Approximate values from a learned model for real and hypothetical materials (not calculations):

Cd deposited on AlN(0001)
functional: ML-r2SCAN with HSE06 band edges
remark: this method failed a lab check
electron barrier: 1.95 eV

RhSb deposited on AlN(0001)
functional: ML-r2SCAN with HSE06 band edges
remark: this method failed a lab check
electron barrier: 2.20 eV

Nb4N5 deposited on SiGe(110)
functional: ML-r2SCAN with HSE06 band edges
remark: this method failed a lab check
electron barrier: 0.76 eV

VPt deposited on GaP(110)
functional: ML-r2SCAN with HSE06 band edges
remark: this method failed a lab check
electron barrier: 1.22 eV

Hf3Ge2 on H-terminated diamond(111)
functional: ML-r2SCAN with HSE06 band edges
remark: this method failed a lab check
electron barrier: 4.82 eV

LaRu2 on AlN(10-10)
functional: ML-r2SCAN with HSE06 band edges
remark: this method failed a lab check
electron barrier: 2.94 eV

AuAl2 deposited on AlP(001)
functional: ML-r2SCAN with HSE06 band edges
remark: this method failed a lab check
electron barrier: 0.81 eV

NiSb deposited on ZnO(0001)
functional: ML-r2SCAN with HSE06 band edges
remark: this method failed a lab check
electron barrier: -0.33 eV

LaIr2 deposited on AlN(10-10)
functional: ML-r2SCAN with HSE06 band edges
remark: this method failed a lab check
electron barrier: 3.21 eV

YZn deposited on α-Ga2O3(0001)
functional: ML-r2SCAN with HSE06 band edges
remark: this method failed a lab check
electron barrier: -0.04 eV

RhSn2 deposited on SiGe(100)
functional: ML-r2SCAN with HSE06 band edges
remark: this method failed a lab check
electron barrier: 0.79 eV

YGa6 deposited on AlN(000-1)
functional: ML-r2SCAN with HSE06 band edges
remark: this method failed a lab check
electron barrier: 2.61 eV

MgIn deposited on Ge(100)
functional: ML-r2SCAN with HSE06 band edges
remark: this method failed a lab check
electron barrier: 0.47 eV

ScNi2Ga deposited on ZnO(10-10)
functional: ML-r2SCAN with HSE06 band edges
remark: this method failed a lab check
electron barrier: -0.35 eV

Fe3Si deposited on GaN(000-1)
functional: ML-r2SCAN with HSE06 band edges
remark: this method failed a lab check
electron barrier: 0.50 eV

RhBi deposited on AlAs(110)
functional: ML-r2SCAN with HSE06 band edges
remark: this method failed a lab check
electron barrier: 0.96 eV

MoN deposited on Ge(111)
functional: ML-r2SCAN with HSE06 band edges
remark: this method failed a lab check
electron barrier: 0.61 eV

TiAl deposited on α-Ga2O3(0001)
functional: ML-r2SCAN with HSE06 band edges
remark: this method failed a lab check
electron barrier: -0.11 eV

TaNi2Ga deposited on SiGe(100)
functional: ML-r2SCAN with HSE06 band edges
remark: this method failed a lab check
electron barrier: 0.63 eV

Nb5Te4 deposited on c-BN(110)
functional: ML-r2SCAN with HSE06 band edges
remark: this method failed a lab check
electron barrier: 2.61 eV

Rh2Sn deposited on Ga2AsP(001)
functional: ML-r2SCAN with HSE06 band edges
remark: this method failed a lab check
electron barrier: 1.16 eV

WP2 deposited on Si(110), with Te segregation
functional: ML-r2SCAN with HSE06 band edges
remark: this method failed a lab check
electron barrier: 0.22 eV

HfOs on N-terminated diamond(001)
functional: ML-r2SCAN with HSE06 band edges
remark: this method failed a lab check
electron barrier: 3.49 eV

NbB deposited on AlGaSb2(001)
functional: ML-r2SCAN with HSE06 band edges
remark: this method failed a lab check
electron barrier: 0.57 eV